- GaGeAsSe (R3m), Ge on Se's site, in the growth that favours it most: ML-r²SCAN with HSE06 band edges (remark: further charges may be stable) formation energy ΔEf with the Fermi level at the center of the bandgap 1.02 eV
- Mg2CdTe3 (Cc), Zr replacing Mg, in the growth that favours it most: ML-r²SCAN+rVV10 with HSE06 band edges (remark: further charges may be stable) formation energy ΔEf with the Fermi level at the center of the bandgap 1.65 eV
- Sr2CaP2 (Ibam), Np replacing Ca, in the growth that favours it most: ML-r²SCAN+rVV10 with HSE06 band edges (remark: further charges may be stable) formation energy ΔEf with the Fermi level at the center of the bandgap 0.50 eV
- Ge4S9 (Pca21), S vacancy, in the growth that favours it most: ML-r²SCAN+rVV10 with HSE06 band edges (remark: further charges may be stable) formation energy ΔEf with the Fermi level at the center of the bandgap 0.78 eV
- ordered Hg0.75Cd0.25Te (P-43m), Te vacancy, in the growth that favours it most: ML-r²SCAN with HSE06 band edges (remark: further charges may be stable) formation energy ΔEf with the Fermi level at the center of the bandgap 1.06 eV
- Ca4Mg3CdSi8P16 (P-1), Cd vacancy, in the growth that favours it most: ML-r²SCAN+rVV10 with HSE06 band edges (remark: further charges may be stable) formation energy ΔEf with the Fermi level at the center of the bandgap 1.34 eV
- BaBe2O3 (Immm), Al replacing O, in the growth that favours it most: ML-r²SCAN with HSE06 band edges (remark: further charges may be stable) formation energy ΔEf with the Fermi level at the center of the bandgap 4.21 eV
- Rb3TeS2 (P-62m), S self-interstitial, in the growth that favours it most: ML-r²SCAN+rVV10 with HSE06 band edges (remark: further charges may be stable) formation energy ΔEf with the Fermi level at the center of the bandgap 0.63 eV
- In2TeSe2 (I41md), Se vacancy, in the growth that favours it most: ML-r²SCAN+rVV10 with HSE06 band edges (remark: further charges may be stable) formation energy ΔEf with the Fermi level at the center of the bandgap 1.36 eV
- Zn4Te3Se (P-43m), Li on Zn's site, in the growth that favours it most: ML-r²SCAN+rVV10 with HSE06 band edges (remark: further charges may be stable) formation energy ΔEf with the Fermi level at the center of the bandgap -0.07 eV
- ordered AlSb0.25As0.75 (P-43m), Sb on the As site, in the growth that favours it most: ML-r²SCAN+rVV10 with HSE06 band edges (remark: further charges may be stable) formation energy ΔEf with the Fermi level at the center of the bandgap 0.05 eV
- ZnSe (F-43m), interstitial F atom: an ML model of the study of a defect (r²SCAN, against HSE06's band edges) (remark: further charges may be stable) formation energy of the defect with the Fermi level at mid-gap, under growth conditions that favour it 0.82 eV
- CdAs2 (P43212), Sn replacing As, in the growth that favours it most: ML-r²SCAN with HSE06 band edges (remark: further charges may be stable) formation energy ΔEf with the Fermi level at the center of the bandgap 0.99 eV
- ordered Hf0.25Zr0.75O2 (I-42m), Cl replacing O, in the growth that favours it most: ML-r²SCAN with HSE06 band edges (remark: further charges may be stable) formation energy ΔEf with the Fermi level at the center of the bandgap 0.84 eV
- AgInTe2 (I-42d), Mg on In's site, in the growth that favours it most: ML-r²SCAN+rVV10 with HSE06 band edges (remark: further charges may be stable) formation energy ΔEf with the Fermi level at the center of the bandgap 0.24 eV
- CdTe (P63mc), P on Te's site, in the growth that favours it most: ML-r²SCAN+rVV10 with HSE06 band edges (remark: further charges may be stable) formation energy ΔEf with the Fermi level at the center of the bandgap 0.45 eV
- zinc-blende Si0.5Sn0.5, Sn self-interstitial, in the growth that favours it most: ML-r²SCAN with HSE06 band edges (remark: further charges may be stable) formation energy ΔEf with the Fermi level at the center of the bandgap 3.28 eV
- CuZn2AlSe4 (I-42m), interstitial F atom: an ML model of the study of a defect (r²SCAN, against HSE06's band edges) (remark: further charges may be stable) formation energy of the defect with the Fermi level at mid-gap, under growth conditions that favour it 1.54 eV
- HfW3Cl10 (Pnnm), Hf on the W site, in the growth that favours it most: ML-r²SCAN+rVV10 with HSE06 band edges (remark: further charges may be stable) formation energy ΔEf with the Fermi level at the center of the bandgap 0.55 eV
- GeSiO4 (P3121), interstitial Ca: an ML model of the study of a defect (r²SCAN, against HSE06's band edges) (remark: further charges may be stable) formation energy of the defect with the Fermi level at mid-gap, under growth conditions that favour it 1.53 eV
- Ba6Sr2Mg3WO14 (P21/c), Mg vacancy, in the growth that favours it most: ML-r²SCAN with HSE06 band edges (remark: further charges may be stable) formation energy ΔEf with the Fermi level at the center of the bandgap 1.12 eV
- CaGa2O4 (Pnma), interstitial H: an ML model of the study of a defect (r²SCAN, against HSE06's band edges) (remark: further charges may be stable) formation energy of the defect with the Fermi level at mid-gap, under growth conditions that favour it 0.82 eV
- ZnSiP2 (I-42d), Al replacing Zn, in the growth that favours it most: ML-r²SCAN with HSE06 band edges (remark: further charges may be stable) formation energy ΔEf with the Fermi level at the center of the bandgap -0.01 eV
- SiC (P3m1), As on Si's site, in the growth that favours it most: ML-r²SCAN with HSE06 band edges (remark: further charges may be stable) formation energy ΔEf with the Fermi level at the center of the bandgap 1.52 eV
- GdTaO4 (Cmc21), Sn replacing Gd, in the growth that favours it most: ML-r²SCAN with HSE06 band edges (remark: further charges may be stable) formation energy ΔEf with the Fermi level at the center of the bandgap 0.51 eV
- CuBSeS (Cc), F replacing S, in the growth that favours it most: ML-r²SCAN with HSE06 band edges (remark: further charges may be stable) formation energy ΔEf with the Fermi level at the center of the bandgap 2.27 eV
- RuTe2 (Pa-3), Br replacing Te, in the growth that favours it most: ML-r²SCAN with HSE06 band edges (remark: further charges may be stable) formation energy ΔEf with the Fermi level at the center of the bandgap 0.59 eV
- NaDyS2 (R-3m), F replacing S, in the growth that favours it most: ML-r²SCAN with HSE06 band edges (remark: further charges may be stable) formation energy ΔEf with the Fermi level at the center of the bandgap -0.33 eV
- MgHg2S3 (Imm2), P replacing S: an ML model of the study of a defect (r²SCAN+rVV10, against HSE06's band edges) (remark: further charges may be stable) formation energy of the defect with the Fermi level at mid-gap, under growth conditions that favour it 1.52 eV
- YAlSe3 (Pm), Ge replacing Al, in the growth that favours it most: ML-r²SCAN+rVV10 with HSE06 band edges (remark: further charges may be stable) formation energy ΔEf with the Fermi level at the center of the bandgap 0.70 eV
- HfSnO4 (P-1), Br on O's site, in the growth that favours it most: ML-r²SCAN with HSE06 band edges (remark: further charges may be stable) formation energy ΔEf with the Fermi level at the center of the bandgap 1.92 eV
- ordered Cd0.5Zn0.5Se (I-42d), Sb replacing Se, in the growth that favours it most: ML-r²SCAN+rVV10 with HSE06 band edges (remark: further charges may be stable) formation energy ΔEf with the Fermi level at the center of the bandgap 1.23 eV